Predictions of a model fitted to DFT for materials that may not exist (not first-principles results)

With ML-r²SCAN, we obtain for AlRbCs$_2$F$_6$ [R$\bar{3}$m] a bulk over shear modulus of 2.33.
With ML-r²SCAN, we obtain for Sc$_2$InAg$_9$ [P4/mmm] a bulk over shear modulus of 3.39.
Calculations on Al$_9$Co$_2$Ba [P6/mmm] with ML-r²SCAN yield a bulk over shear modulus of 1.29.
With ML-r2SCAN+U, we obtain for Fe$_4$SbPH$_2$O$_{10}$ [P2$_1$] a bulk over shear modulus of 2.58.
With ML-r²SCAN, we obtain for Sc8RuAg2 [C2/m] a bulk over shear modulus of 2.12.
Calculations on W$_2$MoTaS$_8$ [Pmm2] with ML-r2SCAN+rVV10 yield a bulk over shear modulus of 1.53.
Calculations on Tl$_2$MnAgP$_4$ [Fmm2] with ML-r2SCAN+rVV10 yield a bulk over shear modulus of 2.66.
With ML-r²SCAN, we obtain for La5Ga3 [P4/mmm] a bulk over shear modulus of 1.79.
With ML-r²SCAN, we obtain for GaAuPd$_3$ [P$\bar{1}$] a bulk over shear modulus of 4.17.
With ML-r2SCAN+U, we obtain for Sn$_5$O$_8$ [C2/m] a bulk over shear modulus of 1.71.
Calculations on Ga$_5$Au$_5$Ba$_2$ [I4/mmm] with ML-r²SCAN yield a bulk over shear modulus of 3.43.
Calculations on ZnAg$_4$Hf [F$\bar{4}$3m] with ML-r²SCAN yield a bulk over shear modulus of 2.99.
Calculations on V6C2ONb3 [C2/m] with ML-r²SCAN yield a bulk over shear modulus of 2.15.
Calculations on Cu4AuAl [C2/m] with ML-r²SCAN yield a bulk over shear modulus of 3.65.
With ML-r²SCAN, we obtain for Ba2FeWO8 [I-4] a bulk over shear modulus of 2.79.
With ML-r²SCAN, we obtain for Ca2Ga2Al5 [P4/mmm] a bulk over shear modulus of 1.53.